ML-r2SCAN meta-GGA predicts that Sc2Ru5SiP2 in P-6m2 has an interband ε_2 at 5 eV of 10.2.
ML-r2SCAN meta-GGA gives Ca3Zr2Re3Sb4P4 in R3m an interband ε_2 at 5 eV of 10.6.
ML-r2SCAN meta-GGA gives the Mg-Fe-Ru-Ga compound MgFeRu4Ga2 in P4/mmm an interband ε_2 at 5 eV of 7.13.
ML-r2SCAN meta-GGA gives Ca2Ni4MgSb3 (calcium nickel magnesium antimonide) in P-4m2 an interband ε_2 at 5 eV of 6.65.
ML-r2SCAN meta-GGA predicts that the Sc-Co-Ru-W compound ScCoRu2W in P4/mmm has an interband ε_2 at 5 eV of 13.6.
ML-r2SCAN meta-GGA predicts that Te2Pd3Ru2W2 in Imm2 has an interband ε_2 at 5 eV of 9.4.
ML-r2SCAN meta-GGA predicts that CaPd5Ge2 (calcium palladium germanide) in I4/mmm has an interband ε_2 at 5 eV of 6.50.
ML-r2SCAN meta-GGA predicts that MnPt2Au in P4/mmm has an interband ε_2 at 5 eV of 5.90.
ML-r2SCAN meta-GGA predicts that Ca2Au7Ge in P-4m2 has an interband ε_2 at 5 eV of 5.62.
ML-r2SCAN meta-GGA predicts that Ti5CuIn4 in P4/mmm has an interband ε_2 at 5 eV of 13.1.
ML-r2SCAN meta-GGA predicts that Hf2NbAl2ZnTe2Pd8 in P-3m1 has an interband ε_2 at 5 eV of 8.49.
ML-r2SCAN meta-GGA predicts that the Ag-Zn-In compound Ag8Zn3In2 in Cmmm has an interband ε_2 at 5 eV of 3.08.
ML-r2SCAN meta-GGA gives Ni3PdBa in Pm-3m an interband ε_2 at 5 eV of 5.40.
ML-r2SCAN meta-GGA predicts that Au8Mg2Ge (gold magnesium germanide) in C2/m has an interband ε_2 at 5 eV of 4.79.
ML-r2SCAN meta-GGA predicts that Ba4MgRh in C2/c has an interband ε_2 at 5 eV of 2.48.
ML-r2SCAN+rVV10 gives Cs3Ag2Cl7 (cesium silver chloride) in I4/mmm an interband ε_2 at 5 eV of 0.484.
ML-r2SCAN meta-GGA predicts that MoCoGeAs in P2_1/m has an interband ε_2 at 5 eV of 14.7.
ML-r2SCAN meta-GGA gives the Au-In-Al compound Au8In2Al3 in Cmmm an interband ε_2 at 5 eV of 3.90.
ML-r2SCAN+rVV10 predicts that C22H16AgSe2O8S8 in P-1 has an interband ε_2 at 5 eV of 2.39.
ML-r2SCAN meta-GGA predicts that Ni5Ge in Cm has an interband ε_2 at 5 eV of 7.43.
ML-r2SCAN meta-GGA predicts that Ti2NiYCu2Al2 in P-4m2 has an interband ε_2 at 5 eV of 9.7.
ML-r2SCAN meta-GGA predicts that Sr2Zn in I4/mmm has an interband ε_2 at 5 eV of 2.68.
ML-r2SCAN meta-GGA gives the Sr-Pd-Ag compound Sr3Pd3Ag2 in Cmcm an interband ε_2 at 5 eV of 3.54.
ML-r2SCAN meta-GGA predicts that the Nb-Mn-Ir compound NbMnIr in P6_3/mmc has an interband ε_2 at 5 eV of 13.4.